Estimates from a network trained on simulations.

an ML model of a learned potential run on amorphous GeTaSrOx (Ge:Ta:Sr = 81:12:7) finished: dens. = 3.91 g cm⁻³
ML-r2SCANh run on Na7HgZrTa7O24 in R3 finished: electronic dielectric constant = 4.40